Estimated by a model fitted to DFT

1. 3C-SiC (F-43m), O on C's site next to interstitial Mn: estimated HSE06 complex binding energy for total charge +3 -0.72 eV
2. monoclinic ZrO2, W on the Zr site paired with an extra, interstitial Mn atom: ML-predicted HSE06 defect-pair binding energy for W_Zr(+2) + Mn_i(+1) → W_Zr–Mn_i(+3) 0.14 eV
3. silicon, extra, interstitial chlorine atom paired with a lithium atom at an interstitial site: ML-HSE06 binding energy (positive if they attract) (between neutral defects) 0.68 eV
4. wurtzite GaN (P63mc), one S atom in place of a host N atom next to an extra F atom between lattice sites: ML-HSE06 complex binding energy with E_F at mid-gap 0.67 eV
5. In2O3 (Ia-3), +3 state of interstitial Lu, bixbyite: ML-predicted r2SCAN migration energy 1.81 eV
6. sinoite (Si2N2O), scandium in place of one silicon atom beside an iodine atom occupying a nitrogen site: ML-predicted HSE06 binding energy (positive if they attract) (I_N(+2) + Sc_Si(0) → I_N–Sc_Si(+2)) 1.56 eV
7. monoclinic HfO2 (P21/c), single As atom replacing Hf with a single In atom replacing Hf as its nearest neighbour: ML-predicted HSE06 binding energy (Fermi level at the host's own trapped hole's level) 0.12 eV
8. alpha-Al2O3 (R-3c), Ti replacing an Al atom beside a Sn atom occupying an Al site: surrogate HSE06 association energy for Sn_Al(-1) + Ti_Al(0) → Sn_Al–Ti_Al(-1) 0.5 eV